Machine-learning estimates, not calculations

We ran estimated HSE06 on a nearest-neighbor pair of Mn substituting for Hf and a La atom occupying a Hf site in monoclinic HfO2 (remark: shallow levels aren't counted) and found that its +1/0 level, VBM-referenced is 0.79 eV.